Rough figures, taken from calculations and perturbed at random

We ran approximate r²SCAN on Zr migration by the interstitial mechanism in GaSb (F-43m) (zinc-blende, charge +1, unpaired electrons: 3) (remark: If the spin changes on the way, to 1 unpaired electrons, the barrier in r2SCAN could be as low as 1.47 eV) and found that its E_m (3D) is 1.88 eV. When Cl interstitial migration in zinc-blende boron nitride (#216) (charge state -1) is calculated with approximate r²SCAN (remark: The final single points moved r2SCAN's barrier by +0.13 eV, so it depends on the k-points, or on which electronic state a run finds; At the highest saddle the closed shell isn't the lowest electronic state; If the spin changes on the way, to 2 unpaired electrons, the barrier in r2SCAN in the smaller cell could be as low as 2.69 eV), the E_m (3D) is 3.08 eV. When Al migration by the interstitial mechanism in SiO2 (P3221) (α-quartz, charge +1) is calculated with approximate HSE06, the E_m along [0 0 1] is 1.02 eV. When Zr interstitial migration in θ-aluminum oxide (#12) (charge state +4) is calculated with approximate r²SCAN (remark: r2SCAN's barrier changed by +0.51 eV from the smaller supercell to the larger, so it may not be converged in the cell's size; In r2SCAN a form with the displaced host atom further from the guest, or the host further rearranged, lies up to 0.3 eV below the lowest compact form), the E_m along [0 1 0] is 1.78 eV. We ran approximate r²SCAN on Li interstitial migration in zinc(II) selenide (charge state +1) and found that its E_m (3D) is 0.59 eV. When Li interstitial migration in tetragonal STO (#140) (charge state +1) is calculated with approximate r²SCAN, the E_m (3D) is 0.75 eV. When Ni interstitial migration in wurtzite beryllia (#186) (charge state +2, unpaired electrons: 2) is calculated with approximate r²SCAN, the energy barrier for migration within the (0 0 1) plane is 1.25 eV. When migration of the Ca_Zn–V_Zn pair in zinc(II) oxide (charge state -2) is calculated with approximate r²SCAN, the energy barrier for migration within the (0 0 1) plane is 1.14 eV.